## In$_{0.6875}$Al$_{0.25}$Ga$_{0.0625}$As/InAlAs (93.75% In) grown on In$_{0.5625}$Ga$_{0.4375}$P(110)
ML-HSE06+SOC results
remark: this method failed a lab check
CBO (In$_{0.9375}$Al$_{0.0625}$As − In$_{0.6875}$Al$_{0.25}$Ga$_{0.0625}$As): -0.27 eV

## Ir (Fm-3m), neutral Ir vacancy, Ir-rich
ML-r2SCAN results
energy of formation: 1.88 eV

## a-GeO$_{2}$-PbO-Al$_{2}$O$_{3}$ (36 mol% PbO and 5.8 mol% Al$_{2}$O$_{3}$, balance GeO$_{2}$)
ML-r²SCAN+rVV10 results
remark: a learned potential made the glass
formation energy per atom: -1.82 eV per atom

## MnAl on amorphous HfO2
ML-r2SCAN results
remark: a learned potential made the glass; this method failed a lab check
effective work function (EWF): 3.57 eV

## SnI4 (P21/c)
ML-r²SCAN+rVV10 results
effective mass of a hole (m*$_{h}$): 2.50 m_e

## Fm-3m Al(111) on P-3m1 Pr2O2Se(0001)
ML-r²SCAN+rVV10 with HSE06 band edges results
remark: this method failed a lab check; 4f levels left out
φ$_{Bn}$: 0.74 eV

## monoclinic Hf$_{3}$LuSm$_{7}$Se$_{18}$ (C2)
ML-r²SCAN+rVV10 results
remark: 4f levels left out
estimated energy gap: 1.45 eV

## a-Ga$_{70}$Ge$_{15}$Te$_{15}$
ML-r²SCAN+D3 results
remark: a learned potential made the glass
formation energy per atom: -0.29 eV per atom

## tetragonal YAlLa$_{3}$ (I$\bar{4}$m2)
ML-r2SCAN results
electrical resistivity at 300 K: 127 μΩ cm

## hexagonal AgPd$_{2}$W (10$\bar{1}$0) surface (P6$_{3}$/mmc)
ML-r2SCAN results
vacuum work function: 4.69 eV

## orthorhombic PtRhMn (100) surface (Pmm2)
ML-r2SCAN results
E$_{ads}$ of NH$_{3}$ (r2SCAN): -1.05 eV

## Bi11Y5O24 (C2)
ML-r2SCAN results
m$_{e}$*: 1.01 m_e

## rhombohedral CrBaKSbO$_{6}$ (R3m)
ML-r2SCAN results
remark: without LO-TO splitting
highest-frequency Γ mode without LO–TO splitting: 757 cm-1

## CaSnO3 (Pnma), (121) surface
ML-RPBE results
RPBE-calculated adsorption energy E$_{ads}$ for CO: -0.64 eV

## Cr(110) on KBr(001) (rock salt structure)
ML-r²SCAN+rVV10 results
remark: this method failed a lab check
interfacial work of separation: 0.47 J m⁻²

## tetragonal Co$_{4}$ScBaP$_{4}$ (P4/mmm)
ML-r2SCAN results
ΔE$_{f}$: -0.91 eV per atom